Estimates for ideal, clean interfaces

ML-r²SCAN+rVV10 run on cubic Rb2S(110) covered by B2 ErMg(110) (remark: this method failed a lab check: work of separation) finished: work of separation = 0.88 J/m²
ML-r²SCAN+rVV10 run on hexagonal ScB2(0001) covered by orthorhombic Pd2B(110) finished: work of separation = 3.42 J/m²
ML-r²SCAN+rVV10 run on tetragonal CoPt(001) covered by WC-type ZrTe(10-10) finished: work of separation = 2.21 J/m²
ML-r²SCAN+rVV10 run on Fd-3m NdPt2(110) on Fd-3m La2Hf2O7(110) (remark: this method failed a lab check: work of separation) finished: work of separation = 1.33 J/m²
ML-r²SCAN+rVV10 run on rhombohedral GaF3(01-12) covered by MAX-phase Ti2GaN(0001) (remark: this method failed a lab check: work of separation) finished: work of separation = 2.84 J/m²
ML-r²SCAN+rVV10 run on Ibam V6Si5(010) on P6/mmm YB2(10-10) finished: work of separation = 4.9 J/m²
ML-r²SCAN+rVV10 run on orthorhombic RbO(001) covered by tetragonal MnPd(001) (remark: this method failed a lab check: work of separation) finished: work of separation = 0.45 J/m²
ML-r²SCAN+rVV10 run on rhombohedral Ba3Nb2O8(0001) covered by hexagonal Ta2GaC(0001) (remark: this method failed a lab check: work of separation) finished: work of separation = 0.55 J/m²
ML-r²SCAN+rVV10 run on cubic GaP(100) covered by perovskite KMgH3(100) finished: work of separation = 0.98 J/m²
ML-r²SCAN+rVV10 run on Co(0001) in contact with Pd2Si(11−21) (Fe2P structure) (remark: this method has passed no lab check, and failed one on pairs that react) finished: work of separation = 3.41 J/m²
ML-r²SCAN+rVV10 run on cubic TiIr3(110) covered by C15 YRh2(110) finished: work of separation = 5.16 J/m²
ML-r²SCAN+rVV10 run on R-3m Bi(01-12) on Pnma CaZrO3(100) (remark: this method failed a lab check: work of separation) finished: work of separation = 0.46 J/m²
ML-r²SCAN+rVV10 run on hexagonal LaSeF(0001) covered by tetragonal Ba2PbO4(112) finished: work of separation = 1.67 J/m²
ML-r²SCAN+rVV10 run on Pm-3m YMg(110) on P-3m1 Sb2Te(0001) finished: work of separation = 1.56 J/m²
ML-r²SCAN+rVV10 run on Pm-3m CuAu3(111) on Fm-3m SrCl2(111) (remark: this method failed a lab check: work of separation) finished: work of separation = 0.42 J/m²
ML-r²SCAN+rVV10 run on Fm-3m AcH2(110) on Pm-3m CsBr(110) (remark: this method failed a lab check: work of separation) finished: work of separation = 0.68 J/m²
ML-r²SCAN+rVV10 run on tetragonal NiF2(110) covered by trigonal Ta2C(10-10) (remark: this method failed a lab check: work of separation) finished: work of separation = 1.82 J/m²
ML-r²SCAN+rVV10 run on Pmmn CuTe(001) on P63mc ZnS(0001)A (remark: this method failed a lab check: work of separation) finished: work of separation = 0.21 J/m²
ML-r²SCAN+rVV10 run on orthorhombic ScAlN2(010) [wurtzite (10-10)] covered by tetragonal TaP(001) (remark: this method failed a lab check: work of separation) finished: work of separation = 2.93 J/m²
ML-r²SCAN+rVV10 run on cubic Ta3Al2C(100) covered by cubic YZn(100) finished: work of separation = 3.58 J/m²
ML-r²SCAN+rVV10 run on cubic Sc2O3(110) covered by cubic BeSe(110) finished: work of separation = 1.8 J/m²
ML-r²SCAN+rVV10 run on monoclinic Sr2Ru3O10(100) covered by hexagonal Pd2Si(0001) finished: work of separation = 1.88 J/m²
ML-r²SCAN+rVV10 run on orthorhombic OsP2(101) covered by cubic BaSnO3(100) finished: work of separation = 2.41 J/m²
ML-r²SCAN+rVV10 run on tetragonal NbAs(001) covered by rock-salt GdSb(100) finished: work of separation = 2.64 J/m²
ML-r²SCAN+rVV10 run on F-43m ScNiSb(110) on R-3 Ba2BiSbO6(10-14) finished: work of separation = 1.93 J/m²
ML-r²SCAN+rVV10 run on SiO2(110) (I-42d) covered by monoclinic ZrSe3(001) finished: work of separation = 0.26 J/m²
ML-r²SCAN+rVV10 run on orthorhombic LaYO3(110) covered by cubic LaB6(111) (remark: this method failed a lab check: work of separation) finished: work of separation = 1.53 J/m²
ML-r²SCAN+rVV10 run on tetragonal PbClF(001) covered by rhombohedral CuInO2(11-20) finished: work of separation = 0.45 J/m²
ML-r²SCAN+rVV10 run on rhombohedral LaAlO3(11-20) covered by tetragonal CdZnTe2(100) [zincblende (110)] finished: work of separation = 0.62 J/m²
ML-r²SCAN+rVV10 run on Pm-3m Cu3Au(100) on Fd-3m LaRh2(110) finished: work of separation = 3.19 J/m²
ML-r²SCAN+rVV10 run on cubic Si(110) covered by tetragonal AlGaAs2(001) [zincblende (100)] finished: work of separation = 1.72 J/m²
ML-r²SCAN+rVV10 run on L12 ScRh3(110) covered by tetragonal Zr3Te(110) finished: work of separation = 5.53 J/m²